Machine-learning estimates (not first-principles results).

- trigonal Ag2F(10-10)/trigonal Sm2O2Se(01-11): ML-r2SCAN+rVV10 with HSE06 band edges (remark: this method failed a lab check; 4f levels left out) barrier height ΦBn 2.33 eV
- cubic LuS(100)/cubic BaZrO3(100): ML-r2SCAN+rVV10 with HSE06 band edges (remark: this method failed a lab check) barrier height ΦBn 0.02 eV
- monoclinic TaSb2(001)/α-SeO2(100): ML-r2SCAN+rVV10 with HSE06 band edges (remark: this method failed a lab check) barrier height ΦBn 2.27 eV
- cubic Pd16S7(110)/orthorhombic K2PtS2(001), coincidence cell 3: ML-r2SCAN+rVV10 with HSE06 band edges (remark: this method failed a lab check) barrier height ΦBn 1.23 eV